Learned estimates of DFT results for real and hypothetical materials (not first-principles results).

formula & space group & system & functional & remark & result \\
\hline
RbTaTeO$_6$ & P$\bar{3}$1c, no. 163 & - & ML-r2SCAN meta-GGA & - & hole mass 6 m_e \\
CuBeSi3Sb5 & P1 & - & ML-r2SCAN+rVV10 & - & bulk modulus 65 GPa \\
CaCu$_3$Ga$_2$ & P6/mmm, no. 191 & (20$\bar{2}$1) face & ML-r2SCAN+rVV10 & - & work function 3.8 eV \\
CaN$_3$ & I4/mcm, no. 140 & - & ML-r2SCANh & - & static permittivity 11 \\
Sc3MgO & Pm-3m & - & ML-r2SCAN meta-GGA & - & energy of formation -1.3 eV per atom \\
Ba6Ac2Cu7Pt & Pmm2 & - & ML-r2SCAN meta-GGA & - & estimated band gap 0.0 eV \\
LaPbO$_4$ & R3, no. 146 & neutral vacancy on the La sublattice, La-rich limit & ML-r2SCAN meta-GGA & - & defect formation energy 13.1 eV \\
iridium & Fm$\bar{3}$m, no. 225 & dilute-limit Pd incorporation & ML-r2SCAN meta-GGA & - & heat of solution from its element 0.6 eV \\
amorphous Cr49Zr29Ti22 oxide & - & - & ML-r2SCAN+rVV10 & a learned potential made the glass & Young's modulus 75 GPa \\
barium tungstate & I4$_1$/a, no. 88 & - & ML-HSE06 hybrid DFT & without LO-TO splitting & top optical phonon 949 cm⁻¹ \\
amorphous SiO2/HfO2 with an oxide layer of 75% La and 25% Li & - & - & ML-r2SCAN meta-GGA & a learned potential made the glass; this method failed a lab check; the HfO2 is largely crystalline & threshold shift -0.74 V \\
PtPaSe & P4/nmm, no. 129 & - & ML-HSE06 hybrid DFT & - & estimated band gap 0.0 eV \\
Sc$_4$Pt$_7$As$_6$ & Im$\bar{3}$m, no. 229 & (321) face & ML-r2SCAN meta-GGA & - & surface energy 0.8 J/m² \\
TiN (100) contact to CaCN$_2$ (01$\bar{1}$2) & - & - & ML-r2SCAN+rVV10 with HSE06 band edges & this method failed a lab check & electron barrier 1.6 eV \\
Ag$_2$CdSiSe$_2$S$_2$ & C2, no. 5 & - & ML-r2SCAN, without spin-orbit coupling, over all directions & - & mean electron mass 0.19 electron masses \\
amorphous Sb75Zn15W10 oxide & - & - & ML-r2SCAN+rVV10 & a learned potential made the glass & density 5.9 g/cm³ \\
Nd$_2$HfSi$_2$ & P4/mbm, no. 127 & (221) face & ML-r2SCAN meta-GGA & - & work function 3.3 eV \\
MgSc$_4$Al$_6$O$_{16}$ & P2/c, no. 13 & - & ML-r2SCAN+U & - & energy of formation -3.5 eV per atom \\
HfSiO$_4$ with a crystalline Hf$_3$Al overlayer & - & - & ML-r2SCAN meta-GGA & a learned potential made the glass; this method failed a lab check & effective work function 3.9 eV \\
Mg3Fe3(AsO4)4 & P1 & - & ML-r2SCAN+U and HSE06 & - & static permittivity 9 \\
amorphous As11Te89 & - & - & ML-r2SCAN+D3 & a learned potential made the glass & formation energy 0.1 eV/atom \\
Er$_8$SiGe$_3$Te$_4$O$_{16}$ & P2$_1$, no. 4 & - & ML-r2SCAN meta-GGA & - & electronic permittivity 5.3 \\
SrZr$_{0.75}$Hf$_{0.25}$O$_3$–BaZrO$_3$ heterointerface, coherently strained to (001)-oriented SrSnO$_3$ & - & - & an ML model of a dielectric-dependent hybrid with spin–orbit coupling & this method failed a lab check & hole barrier from the first layer into the second -0.1 eV \\
YbSi$_2$ (11$\bar{2}$0) contact to monoclinic ZrO$_2$ (110) & - & - & ML-r2SCAN+rVV10 with HSE06 band edges & this method failed a lab check & electron barrier 1.2 eV \\